A machine-learned model estimated all of the following values to approximate the stated functional; they are not calculations or measurements. Some random noise has been added.

The short answer is that the ML-HSE binding energy (positive if they attract) (between neutral defects) for substitutional Sn paired with C in an interstitial position in Si is 0.7 eV.
Evaluating the dopant segregation energy (positive if the dopant prefers the semiconductor interior to every interface site) for B at a site normally held by Si at the interface of Si(111) with an overlayer of MoAl₅ (relaxed from COD 1522874) (remark: an idealized interface) with ML-r²SCAN gives -0.17 eV.
We report the ML-HSE complex binding energy (energy released on pairing) for neutral pair from neutral constituents for Ca on N's site next to Ta on Si's site in Si2N2O (Cmc21) as about 4.34 eV.
Based on ML-r²SCAN, the segregation energy (dopant energy at the best interface site minus that inside the semiconductor) for an extra Cr atom between lattice sites at the boundary between Si(111) and a film of Zr₅Ge₃ (remark: an idealized interface) is estimated at -2.3 eV.
The ML-r²SCAN data give the best-site segregation energy for a substitutional In atom at the plane of contact between a-Al₂Mg₂O₅ and Si(001) (remark: an idealized interface; a learned potential made the glass) as -0.8 eV.
For a system consisting of the TiN(001)/rhombohedral perovskite-structured LaAlO₃(112̄0) interface after the addition of an amount of S equivalent to 0.39 ML (remark: this method failed a lab check: a work of adhesion's change between two substrates), the ML-r2SCAN+rVV10 separation energy per unit area (after relaxation, impurity kept on the side that minimizes the energy) is about 0.39 J m-2.
Here the segregation energy for the Ti interstitial sitting between the a-Lu₀.₈Ti₀.₂O₁.₆ film and the Si(001) surface (remark: an idealized interface; a learned potential made the glass) is given by ML-r²SCAN as about -0.9 eV.
According to ML-r2SCAN+rVV10, the relaxed work of separation for HfO₂(210) (polar orthorhombic hafnia type) coated with Nb(110), with 7.9 C atoms per square nanometre at the boundary (remark: this method failed a lab check: a work of adhesion's change between two substrates) equals about 1.35 J m-2.
The table lists the ML-r2SCAN+rVV10 relaxed adhesion energy (work per area to split the interface, minimized over which surface keeps the impurity) for the Al(001)/Al₂O₃(0001) (corundum type) boundary decorated with S at an areal density of 8.2 nm^-2 (remark: this method failed a lab check: a work of adhesion's change between two substrates) as 1.2 J m-2.
Note on the Mo(110)/Ti-terminated tetragonal perovskite-structured PbTiO₃(100) interface after the addition of 1.2e15 H atoms per square centimetre (remark: not checked against measurements): relaxed work of adhesion with ML-r²SCAN is about 0.00 J m-2.
In the case of one B atom in place of a host Ge atom at an interface site in the Zn (hcp)/Ge(001) stack (remark: an idealized interface), the segregation energy (dopant energy at the best interface site minus that inside the semiconductor) from ML-r²SCAN is 0.0 eV.
The ML-HSE E_bind for neutral defects (> 0 is attractive) for a pair made of vanadium at the germanium position and strontium at the germanium position in zinc-blende Si0.5Ge0.5 (F-43m, chemically ordered alloy) is 1.7 eV.
In the ML-HSE description of a complex of an interstitial Sc atom and a Cr atom occupying a Ge lattice site in zincblende Si0.5Ge0.5 (F-43m, ordered alloy), the pair binding energy (isolated defects minus complex) for neutral pair from neutral constituents is 2.24 eV.
If ML-r²SCAN is used for the Na(110)/rhombohedral perovskite-structured LaAlO₃(101̄0) junction incorporating N at an areal density of 10.0 nm^-2 (remark: not checked against measurements), the resulting relaxed work of adhesion is 0.12 J m-2.
The table lists the ML-HSE binding energy (isolated defects minus complex) for neutral pair from neutral constituents for a substitutional chromium impurity at the gallium site adjacent to a substitutional nitrogen impurity at the phosphorus site in zinc-blende GaP (#216) as about 0.6 eV.
The entry for an interstitial Ag atom in the interfacial region of Os/Ge(001) (remark: an idealized interface) records the ML-r²SCAN segregation energy per dopant atom as about -2.6 eV.
